Neural-network predictions for possibly hypothetical materials (not calculations).

Calculations on amorphous palladium-scandium-hydrogen (51 at.% Pd, 43 at.% Sc and 6 at.% H, 2.479 g/cm3) with ML-r2SCAN+rVV10 (remark: a learned potential made the glass) yield a Young's modulus of 90 GPa. With ML-r2SCAN+rVV10, we obtain for amorphous indium-gallium-antimony (75 at.% In, 21 at.% Ga and 4 at.% Sb) (remark: a learned potential made the glass) a Young's modulus of 39.8 GPa. Calculations on amorphous (Si0.51Ge0.49)O2 with ML-r2SCAN+rVV10 (remark: a learned potential made the glass) yield a Young's modulus of 55 GPa. With ML-r2SCAN+rVV10, we obtain for amorphous Ta-Al-Hf-O (cation ratio Ta:Al:Hf = 55:32:13) (remark: a learned potential made the glass) a Young's modulus of 108 GPa. With ML-r2SCAN+rVV10, we obtain for amorphous Hf53Al47 oxynitride with 24% N (remark: a learned potential made the glass) a Young's modulus of 164 GPa. Calculations on amorphous magnesium-boron (35 at.% Mg and 65 at.% B, 2.700 g/cm3) with ML-r2SCAN+rVV10 (remark: a learned potential made the glass) yield a Young's modulus of 218 GPa. Calculations on amorphous Si0.27C0.73:H (26 at.% H, 1.798 g/cm3) with ML-r2SCAN+rVV10 (remark: a learned potential made the glass) yield a Young's modulus of 94 GPa. Calculations on amorphous Ge-doped Nb2O5 (5 cation % Ge) with ML-r2SCAN+rVV10 (remark: a learned potential made the glass) yield a Young's modulus of 63 GPa.